Machine-learning estimates, not calculations

- wurtzite GaN (space group P63mc), Ba on the Ga site paired with C substituting for N: surrogate HSE06 (remark: shallow levels aren't counted) E(-1/-2) − E_VBM 2.51 eV
- rhombohedral perovskite LaAlO3, N on O's site next to Ta on Al's site: surrogate HSE06 (remark: shallow levels aren't counted) +1/0 charge-state transition energy above the VBM 4.73 eV